Crystal; Symmetry; Functional; Splitting of the top two valence bands [eV]
BeLu2O4; I4/mmm, no. 139; ML-r2SCAN; 0.35
Cs3FrTeO5; Cm, no. 8; ML-r2SCAN+rVV10; 0.13